- (311)-oriented orthorhombic Y$_{2}$Sr$_{5}$O$_{8}$ surface (Cmcm), from the bulk band edges: ML-HSE ionization potential 4.55 eV
- (111)-oriented orthorhombic Na$_{2}$CsSb surface (Pmmn), from the bulk band edges: ML-HSE ionization potential 2.52 eV
- (11-20)-oriented rhombohedral Zr$_{3}$LaF$_{15}$ surface (R3m), from the bulk band edges: ML-HSE ionization potential 11.52 eV
- (110)-oriented tetragonal MoBi$_{2}$O$_{6}$ surface (P-42$_{1}$m), from the bulk band edges: ML-HSE ionization potential 7.00 eV
- Cs2Se (Fm-3m), (211) surface, from the bulk band edges: ML-r2SCAN+rVV10 ionization potential 3.12 eV
- BaMoF5 (C2/c), (11-1) surface, from the bulk band edges: ML-r2SCAN+U ionization potential 5.50 eV
- (01-1)-oriented triclinic Cu$_{4}$Re$_{6}$C$_{4}$N$_{4}$O$_{9}$ surface (P-1), from the bulk band edges: ML-HSE ionization potential 6.02 eV
- (001)-oriented orthorhombic Sr$_{6}$Si$_{3}$Ge$_{2}$PdO$_{18}$ surface (Pmn2$_{1}$), from the bulk band edges: ML-r²SCAN ionization potential 5.11 eV
- (210)-oriented cubic ordered In$_{0.75}$Al$_{0.25}$P surface (P-43m), from the bulk band edges: ML-HSE ionization potential 5.43 eV
- AgHf2(PO4)3 (R-3c), (0001) surface, from the bulk band edges: ML-r²SCAN ionization potential 6.81 eV
- (10-1)-oriented monoclinic ordered Rb$_{1.5}$K$_{0.5}$AgSb surface (Pm), from the bulk band edges: ML-r2SCAN+rVV10 ionization potential 2.53 eV
- (100)-oriented orthorhombic CoCdSrF$_{7}$ surface (Pnma), from the bulk band edges: ML-r2SCAN+U ionization potential 8.73 eV
- (0001)-oriented rhombohedral zinc ferrite surface (R-3), from the bulk band edges: ML-HSE ionization potential 6.94 eV
- Sc5AsO10 (P-3), (0001) surface, from the bulk band edges: ML-HSE ionization potential 7.80 eV
- (11-20)-oriented trigonal Mg$_{5}$BaAs$_{4}$ surface (P-3m1), from the bulk band edges: ML-HSE ionization potential 4.10 eV
- (510)-oriented monoclinic MoNdBa$_{2}$O$_{6}$ surface (C2/m), from the bulk band edges: ML-r2SCAN+U (remark: 4f levels left out) ionization potential 4.02 eV
- (10-10)-oriented hexagonal GdK$_{3}$Si$_{2}$O$_{7}$ surface (P6$_{3}$/mcm), from the bulk band edges: ML-r²SCAN ionization potential 4.41 eV
- (100)-oriented tetragonal WZrMgO$_{6}$ surface (P4$_{2}$nm), from the bulk band edges: ML-HSE ionization potential 8.88 eV
- (11-20)-oriented rhombohedral Rh$_{2}$Zn$_{2}$S$_{5}$ surface (R3m), from the bulk band edges: ML-HSE ionization potential 6.01 eV
- K3CoF5 (I4/mcm), (211) surface, from the bulk band edges: ML-HSE ionization potential 5.96 eV
- Mg2SiGeTeMoO12 (Cm), (201) surface, from the bulk band edges: ML-r²SCAN ionization potential 8.18 eV
- (110)-oriented tetragonal YGaAs$_{2}$ surface (I-42d), from the bulk band edges: ML-r²SCAN ionization potential 4.27 eV
- Mg5Mn6Sn4W5O30 (P-1), (101) surface, from the bulk band edges: ML-r²SCAN ionization potential 4.90 eV
- (010)-oriented monoclinic iron(III) niobate surface (P2/c), from the bulk band edges: ML-r2SCAN+U ionization potential 7.21 eV